ML estimates for possibly hypothetical materials (not first-principles results)

- Zr6RhIr2 [P-62m]: ML-r²SCAN ε_1 at 633 nm -1
- tetragonal MnNi4Pt4 [I4/mmm]: ML-r²SCAN ε_1 at 633 nm -10
- trigonal Hf3TaGe2Mg2 [P3m1]: ML-r²SCAN ε_1 at 633 nm 2
- TeZn6Ni2 [P4/mmm]: ML-r²SCAN ε_1 at 633 nm -4
- orthorhombic InCu2Al10 [Cmcm]: ML-r²SCAN ε_1 at 633 nm -37
- tetragonal Ta2Ru5ZnB2 [I-4]: ML-r²SCAN ε_1 at 633 nm 18
- ScCrIn5 [P4/mmm]: ML-r²SCAN ε_1 at 633 nm -5
- tetragonal SnScZrPt2 [I-4m2]: ML-r²SCAN ε_1 at 633 nm 11
- monoclinic FePtP6 [C2/m]: ML-r²SCAN ε_1 at 633 nm 23
- tetragonal LaIr2GeAl [I4mm]: ML-r²SCAN ε_1 at 633 nm 4
- orthorhombic La11Pd4Ag9 [Cmmm]: ML-r²SCAN ε_1 at 633 nm -4
- orthorhombic Y6Mg5Al [Cmmm]: ML-r²SCAN ε_1 at 633 nm -2
- tetragonal ScRhAgIn [P-42m]: ML-r²SCAN ε_1 at 633 nm 1
- CaFe8CuIr [R3]: ML-r²SCAN ε_1 at 633 nm -4
- orthorhombic Ti2TeSi [Amm2]: ML-r²SCAN ε_1 at 633 nm 3
- tetragonal Sc3Rh4Zn [P4/mmm]: ML-r²SCAN ε_1 at 633 nm -5